Surrogate-model predictions

Calculations on the Nb3B2 (100) (P4/mbm)/NiAl (110) (Pm-3m) interface with surrogate r2SCAN+rVV10 yield a work per unit area to separate the interface into two free surfaces of 4.07 J m⁻².